Estimates, from a fitted model

Table. ML-estimated band gap energy [eV].
La3W(BrO2)3, 3.58
MoGe2O5, 2.52
La(BiS2)3, 0.95
Rh2Se3, 0.53
Eu0.1764Ba1.5876H2.529I, 2.41
In0.56Ag3B6.44O12 [P-1], 3.35
RbGeH3, 3.09
K2ZnSiTe4, 1.79
InBZnO4, 3.74
EuMn2AlGaAs4, 0.85
Na2PbGe2O6, 3.69
Fe2WBr2O11, 2.23
In1.88Ga0.12CuSe4, 1.07
RbTi3Ni6ClO14, 2.42
CuY0.05Sb0.95S2, 1.38
K2ZrCl4F2, 4.93
K0.2GePb1.75Cu0.3S4, 1.74
Cs5GeSb3, 0.91
Sr0.8Ba0.2ZnOSe, 3.06
LiIrO2, 2.04
GaPSe, 1.78
Cu2Te2PtSe6, 0.70
Li2Gd2Sb2O9, 4.46
Co0.994Nb0.006O, 2.93